Within ML-r²SCAN, RbCu2TaS4 (space group C2/m) is found to have a bulk modulus B of 24.8 GPa.
The (010) surface of Ti3ZnC (space group Cmcm) was studied in ML-r²SCAN, where its work function φ equals 4.07 eV.
AgAlK2Se6 (space group C2) was studied in ML-r2SCAN+rVV10, where its directionally averaged lattice thermal conductivity κ_l at 300 K for a monoisotopic composition (Peierls–Boltzmann equation, r2SCAN) equals 0.47 W/m·K.
Within ML-r2SCAN with HSE06's shift, non-crystalline Te0.65Sb0.27S0.08 (remark: a learned potential made the glass; this method failed a lab check) is found to have a predicted E_g (Tauc) of 0.59 eV.
The (112) surface of ThCuAl3 (space group I4mm) was studied in an ML model of the study of adsorption in HSE06+D4 (starting from r2SCAN's structures), where its HSE06-D4 E_ad of F equals -2.10 eV.
Within ML-r2SCAN+rVV10, non-crystalline Hf0.52Te0.26Ga0.22 (remark: a learned potential made the glass) is found to have a formation energy relative to the pure elements of -0.44 eV atom⁻¹.
Ag2CsNi2 (space group Pnma) was studied in ML-r²SCAN, where its E_form equals 0.21 eV atom⁻¹.
Within ML-HSE, AlBiRh (space group F-43m) is found to have a predicted band-gap energy of 0.00 eV.
TiAlN2(001) [rock salt (100)]/ZnSb(001) was studied in ML-r2SCAN+rVV10 with HSE06 band edges (remark: this method failed a lab check), where its n-SBH equals 0.42 eV.
Within ML-r²SCAN, B6Ba8CaN12 (space group Cmm2) is found to have a directionally averaged lattice thermal conductivity κ_l at 300 K for a monoisotopic composition (Peierls–Boltzmann equation, r2SCAN) of 1.05 W/m·K.
The H_{i} defect in CrLa2O12W2 (space group Imm2) was studied in ML-DD-RSH-CAM (remark: further charges may be stable), where its ε(+/0) − E_v equals 3.15 eV.
Within ML-r²SCAN, TbNiIn2 (space group Cmcm) is found to have a bulk modulus B of 89 GPa.
Within ML-r²SCAN, the neutral V_{N} defect in Ca7Ge2N9Nb (space group P21/m) (N-rich) is found to have a defect formation energy of 2.30 eV.
Ca2Mn3InRhO10 (space group P21/c) was studied in ML-r2SCAN+U, where its E_form equals -2.17 eV atom⁻¹.
Within ML-r2SCAN+U, the neutral Vac_{V} defect in Ni2O8V3 (space group C2/m) (V-rich) is found to have a defect formation energy of 5.69 eV.
Within ML-r2SCAN+rVV10, Al3GaPd6S12 (space group P42/mnm) is found to have a bulk modulus B of 82 GPa.